Calculated results with some random noise added

Calculations on the 1NN complex of Si substituting for Zr with F at an interstitial site in baddeleyite (ZrO2) with approximate HSE06 (remark: Si_Zr–F_i(+1) can rearrange into a lower defect; the host may rearrange around Si_Zr–F_i(0); Si_Zr–F_i can rearrange into a lower defect; the host may rearrange around Si_Zr–F_i(+1)) yield a position of the +1/0 level above the VBM of 0.57 eV.

Calculations on the 1NN complex of Y at a site normally held by Al with substitutional Ti on the Al site in α-Al2O3 with approximate HSE06 yield a E(0/-1) − E_VBM of 6.07 eV.

Calculations on a carbon atom occupying a boron site beside substitutional carbon on the boron sublattice in bulk hexagonal BN with approximate HSE06 yield a thermodynamic 0/-1 level above the valence band of 5.21 eV.

With approximate HSE06, we obtain for Cu on Zn's site next to F on O's site in wurtzite ZnO a (+1/0) level measured from the valence band maximum of 2.44 eV.

With approximate HSE06, we obtain for As replacing a Ge atom next to substitutional As on the Ge sublattice in rutile GeO2 a +2/0 thermodynamic level (from VBM) of 2.81 eV.

With approximate HSE06, we obtain for a vacancy on the silicon site beside substitutional indium on the silicon sublattice in diamond cubic Si (Fd-3m) a transition level for -1/-2 relative to the VBM of 1.13 eV.

With approximate HSE06, we obtain for the S_O-Zr_Hf pair in monoclinic HfO2 (P21/c) a +2/0 level, VBM-referenced of 1.69 eV.

Calculations on N vacancy in alpha-GaN with approximate HSE06 yield a (+3/+1) level measured from the valence band maximum of 0.37 eV.